Estimates, from a fitted model

Columns: ML-estimated E_g [eV]; ML-estimated mean atomic volume [Å³]; ML-estimated highest phonon frequency [THz]; ML-estimated isotropic shear modulus [GPa]; ML-estimated melting point [K]
Ba3AgSiTaO4: 1.7 18.89 20.9 45.1 1826
LiBa2AlS4: 3.9 24.6 14.0 25.6 1712
Ba4LiGa5Se11.02S0.98: 2.7 27.3 12.1 18.9 1244
AgBi2Te3Cl: 0.49 30.1 4.92 14.9 815
Lu0.6Gd0.4HO: 4.1 12.00 39.5 64 1905
Cd0.9Y0.1O: 2.7 13.81 15.2 41.1 1638
Rb0.7K0.55Bi7.25Pb3.5Se15: 0.48 29.0 5.08 18.6 1051
Tl2Cd3O6: 1.7 14.02 15.7 34.4 1327
Sb0.75Bi0.25SI: 1.7 29.7 9.02 11.7 718
Ba2Pd3O8: 1.4 14.90 18.5 33.3 1510
NaHf2CuF11: 4.3 13.80 22.1 24.0 1068
Sr4InAgSe6: 2.2 27.4 6.45 23.2 1459
Ga1.65Cu0.6S2.4: 2.4 19.84 11.2 33.5 1410
RbEuBr3: 3.0 38.2 4.65 8.4 957
Pb0.2Sn0.8O2: 3.0 12.09 22.8 88 1813
GdGa0.08Fe0.92O3: 2.3 11.56 19.6 81 1991